Surrogate-model predictions (not calculations).

[ML-r²SCAN+rVV10] Ta4AgTe5S8 in P-3m1, trigonal: minimum plasma frequency = 0.51 eV
[ML-r2SCAN] MgInSn4Ge6Rh8 in P-31m, trigonal: minimum plasma frequency = 2.62 eV
[ML-r²SCAN+U] K2CuNi3F12 in R-3m, rhombohedral: minimum plasma frequency = 0.33 eV
[ML-r2SCAN] V4AuAlN2 in P-6m2, hexagonal: minimum plasma frequency = 1.63 eV
[ML-r2SCAN] Mn5Ir6Pb5C12O12 in Amm2, orthorhombic: minimum plasma frequency = 0.34 eV
[ML-r2SCAN] NaHf4ScGa2C2 in I-4m2: minimum plasma frequency = 1.31 eV
[ML-r²SCAN+rVV10] CoCrS2 in Pmm2, orthorhombic: minimum plasma frequency = 0.29 eV
[ML-r2SCAN] AgAl5Ga2 in Cmcm, orthorhombic: minimum plasma frequency = 6.38 eV
[ML-r2SCAN] Sr4Ca3Mg2 in C2/m, monoclinic: minimum plasma frequency = 2.55 eV
[ML-r2SCAN] Mg5RuNi4 in P4/mmm, tetragonal: minimum plasma frequency = 3.87 eV
[ML-r2SCAN] Zn2Cu3Al in P63/mmc, hexagonal: minimum plasma frequency = 6.34 eV
[ML-r2SCAN] MnTiSi2 in P21, monoclinic: minimum plasma frequency = 1.75 eV
[ML-r2SCAN] Sc2Ti5B8C3 in P3m1, trigonal: minimum plasma frequency = 2.22 eV
[ML-r2SCAN] ordered Ba0.5Ca0.5RuSi2 in Pm, monoclinic: minimum plasma frequency = 2.31 eV
[ML-r2SCAN] TaCoGe2 in Cmcm, orthorhombic: minimum plasma frequency = 2.30 eV
[ML-r2SCAN] Ba2AgAu4Pd3 in P-4m2, tetragonal: minimum plasma frequency = 3.08 eV
[ML-r2SCAN] U2V3Mn in P63/mmc: minimum plasma frequency = 2.43 eV
[ML-r2SCAN] YScBe2Sb2 in I4mm: minimum plasma frequency = 2.45 eV
[ML-r2SCAN] La12Pt5Cd in Immm, orthorhombic: minimum plasma frequency = 1.77 eV
[ML-r2SCAN] Ag6Sn2Sb in C2/c: minimum plasma frequency = 4.00 eV
[ML-r2SCAN] Ca3RuPd2Si3 in P-62m, hexagonal: minimum plasma frequency = 2.45 eV
[ML-r2SCAN] Fe3AuBi4 in Pm, monoclinic: minimum plasma frequency = 2.81 eV
[ML-r2SCAN] Mg4Ru3In8 in P-4m2: minimum plasma frequency = 2.17 eV
[ML-r2SCAN] CrTa3Al2C2 in P212121, orthorhombic: minimum plasma frequency = 1.32 eV